ML-r2SCAN+rVV10 predicts that scandium niobium nitride (Sc₅Nb₃N₈) (space group R3̄m, rhombohedral) has a shear modulus of 181 GPa.